Machine-learning estimates, not calculations

| Formula | Case | Functional | Remark | Result |
|---|---|---|---|---|
| monoclinic HfO2 | single Na atom replacing Hf with an interstitial Hf atom as its nearest neighbour | ML-estimated HSE06 | shallow levels aren't counted | +3/+1 level relative to the VBM 0.78 eV |
| α-Al2O3 | Cl interstitial immediately neighbouring Ca at a site normally held by Al | estimated HSE06 | shallow levels aren't counted | thermodynamic charge transition level (+3/+2) from the valence band 0.12 eV |